the arsenene monolayer/Ag(111) interface was studied in ML-r2SCAN+rVV10 with HSE06 band edges (remark: this method failed a lab check), where its electron injection barrier equals 0.52 eV.
Within ML-r2SCAN+rVV10, monoclinic PdZrO3 (P2_1) is found to have a shear modulus G of 65 GPa.
An isolated Cr solute atom in hexagonal Ru (ruthenium metal) (P6_3/mmc) was studied in ML-r2SCAN, where its enthalpy of dissolution of the solute from its elemental form equals 0.19 eV.
Within ML-HSE06, the (100) face of triclinic Sn2TiO6 (P-1) (from the bulk band edges) is found to have a VBM depth below vacuum of 9.04 eV.
a Re3Mn gate electrode on SiO2 was studied in ML-r2SCAN (remark: a learned potential made the glass), where its work of separation with slabs frozen at the interface geometry equals 1.53 J/m2.
the HfS2 monolayer/Cu3Au(111) interface was studied in ML-r2SCAN+rVV10, where its unrelaxed interfacial cleavage energy equals 0.80 J/m2.
Within ML-HSE06, ZnNi3O4 (Pm-3m) is found to have an estimated bandgap energy of 3.47 eV.
the phosphorene monolayer/Ti2CCl2 interface was studied in ML-r2SCAN+rVV10 with HSE06 band edges (remark: this method failed a lab check), where its electron injection barrier equals 0.81 eV.
the WS2 monolayer/RuAl(110) interface was studied in ML-r2SCAN+rVV10 with HSE06 band edges (remark: this method failed a lab check), where its electron injection barrier equals 0.84 eV.
Within ML-r2SCAN+rVV10, a-Ga0.36P0.27In0.26Si0.11O1.82 (remark: a learned potential made the glass) is found to have a density ρ of 4.39 g/cm^3.
Within ML-r2SCAN+U, Rb6TiCo5Si4O21 (C2/c) is found to have a conduction-band effective mass of 28 m_e.
Within ML-r2SCAN+rVV10, amorphous Ni64Sr36 oxide (remark: a learned potential made the glass) is found to have a Young's modulus of 66 GPa.